{"formula": "amorphous Ag–Se (35 at.% Ag and 65 at.% Se)", "xc": "ML-r²SCAN+rVV10", "remark": "a learned potential made the glass", "dens. [g/cm³]": 6.31}
{"formula": "amorphous tin zinc oxide (Sn₀.₈₃Zn₀.₁₇O₁.₈₃)", "xc": "ML-r²SCAN+rVV10", "remark": "a learned potential made the glass", "dens. [g/cm³]": 6.47}
{"formula": "amorphous Zn₀.₄₂B₀.₃₇Si₀.₂₁Ox", "xc": "ML-r²SCAN+rVV10", "remark": "a learned potential made the glass", "dens. [g/cm³]": 3.44}
{"formula": "amorphous Zr44Na33P23 oxide", "xc": "ML-r²SCAN+rVV10", "remark": "a learned potential made the glass", "dens. [g/cm³]": 3.86}
{"formula": "amorphous Al46Si28Hf26 oxide", "xc": "ML-r²SCAN+rVV10", "remark": "a learned potential made the glass", "dens. [g/cm³]": 4.72}
{"formula": "amorphous Zn₀.₅₄P₀.₁₉Hf₀.₁₉Ga₀.₀₈Ox", "xc": "ML-r²SCAN+rVV10", "remark": "a learned potential made the glass", "dens. [g/cm³]": 5.71}
{"formula": "amorphous Ga₀.₆₅Si₀.₃₅Ox", "xc": "ML-r²SCAN+rVV10", "remark": "a learned potential made the glass", "dens. [g/cm³]": 3.93}
{"formula": "amorphous tellurium hafnium oxide (Hf/(Te+Hf) = 0.21)", "xc": "ML-r²SCAN+rVV10", "remark": "a learned potential made the glass", "dens. [g/cm³]": 6.08}
{"formula": "amorphous Si₀.₆₇Y₀.₁₂B₀.₁₁Al₀.₁Ox", "xc": "ML-r²SCAN+rVV10", "remark": "a learned potential made the glass", "dens. [g/cm³]": 2.63}
{"formula": "amorphous Ba73Cr22P5 oxide", "xc": "ML-r²SCAN+rVV10", "remark": "a learned potential made the glass", "dens. [g/cm³]": 5.32}
{"formula": "amorphous Ge–Si–Te–Se (18 at.% Ge, 28 at.% Si, 10 at.% Te and 44 at.% Se)", "xc": "ML-r²SCAN+rVV10", "remark": "a learned potential made the glass", "dens. [g/cm³]": 3.91}
{"formula": "amorphous Ca–Se–S (33 at.% Ca, 9 at.% Se and 58 at.% S)", "xc": "ML-r²SCAN+rVV10", "remark": "a learned potential made the glass", "dens. [g/cm³]": 2.96}
{"formula": "amorphous Ca₀.₅₁Ga₀.₂₅Nb₀.₂₄Ox", "xc": "ML-r²SCAN+rVV10", "remark": "a learned potential made the glass", "dens. [g/cm³]": 4.01}
{"formula": "amorphous Sn₀.₃₂Ga₀.₂₇Zn₀.₂₂Si₀.₁₉Ox", "xc": "ML-r²SCAN+rVV10", "remark": "a learned potential made the glass", "dens. [g/cm³]": 5.20}
{"formula": "amorphous indium tin gallium oxide (In₀.₆₅Sn₀.₂₁Ga₀.₁₄O₁.₆₀₅)", "xc": "ML-r²SCAN+rVV10", "remark": "a learned potential made the glass", "dens. [g/cm³]": 6.64}
{"formula": "amorphous Bi59Ta27Al14 oxide", "xc": "ML-r²SCAN+rVV10", "remark": "a learned potential made the glass", "dens. [g/cm³]": 7.95}